A fitted model's guesses for materials that may not exist

formula	symmetry	system	theory	remark	result
MAX-phase Ti₂AlN (0001) on top of rock-salt LiF (100)	-	-	ML-r2SCAN+rVV10	this method failed a lab check	work of separation 0.41 J/m²
TlSeO₂F	P2₁/m	-	ML-r2SCAN and r2SCAN+rVV10	-	static dielectric constant 14.4
KVO3	Amm2	(100) surface	ML-RPBE	-	adsorption energy of O by RPBE 3.34 eV
Ba₂Ge₂S₅	Pbam	-	ML-r2SCAN+U and HSE06	-	static dielectric constant 12.0
Y₂ZrPt₄Sn₃	P1	-	ML-r2SCAN	-	plasma frequency 2.39 eV
Mn₅Th₃Ti₂O₁₅	Cm	-	ML-HSE06 with spin-orbit coupling where it matters, averaged at 300 K	-	mean hole mass in HSE06 5.7 mₑ
largely disordered Mg3Mo on amorphous ZrO2	-	-	ML-r2SCAN	a learned potential made the glass	unrelaxed work of separation 2.83 J/m²
Ti2Pd8P	P4/mmm	-	ML-r2SCAN	-	plasma frequency 2.27 eV
GaP	F-43m	Si on P's site, in the growth that favours it most	ML-r2SCAN with HSE06 band edges	further charges may be stable	formation energy with Fermi level in mid gap 0.41 eV
Bi₅PS₆	C2/m	S_{P} defect	ML-HSE06	further charges may be stable	transition level above valence band (0/-1) 0.77 eV
Hf₂Pd in contact with GaP (001)	-	-	ML-r2SCAN	-	interface energy 0.02 J/m²
Y₂NiGa₂	R3	(31̄2̄4) surface	ML-r2SCAN	-	work function 3.54 eV